Neural-network predictions for possibly hypothetical materials

- Cr(100)/SnS monolayer junction: ML-r²SCAN+rVV10 with HSE06 band edges (remark: this method failed a lab check) n-SBH 0.82 eV
- VTe2/α-In2Se3 monolayer (octahedral In down) junction: ML-r²SCAN+rVV10 with HSE06 band edges (remark: this method failed a lab check) n-SBH -0.16 eV